Surrogate-model predictions for known or invented materials (not first-principles results).

[ML-r2SCAN+rVV10 on a learned potential's paths] monoclinic Na2Au2P2S6 (space group #5), V_{P} migration, ion charge: 2, path: the easiest: migration energy = 0.99 eV
[ML-r2SCAN on a learned potential's paths] Na2Ca3Sc3Hg7 (space group P63mc), Ca migration by the vacancy mechanism, path: the easiest: migration energy = 0.82 eV
[ML-HSE06 on a learned potential's paths] hexagonal CsLaO2 (space group #194), V_{Cs} migration, ion charge: 2, path: the easiest: migration energy = 0.34 eV
[ML-r2SCAN on a learned potential's paths] orthorhombic magnesium zirconate (space group #62), V_{Mg} migration, ion charge: 2, path: the easiest: migration energy = 2.40 eV